compound; space group; system; theory; result
tetragonal Mg4Co3Ag14Br18F18; P4mm, no. 99; -; ML-r2SCAN; bulk modulus 42.4 GPa
Ag; -; dilute solid solution of gallium; ML-r2SCAN; heat of solution from its element -0.03 eV